Estimated by a model fitted to DFT

* P4/mmm CoPt(101) on P21/c Pd7Se2(100): ML-r²SCAN+rVV10 work of separation W_sep 2.75 J/m^2
* P6/mmm TaB2(0001) deposited on Fm-3m TaC(100): ML-r²SCAN+rVV10 work of separation W_sep 4.08 J/m^2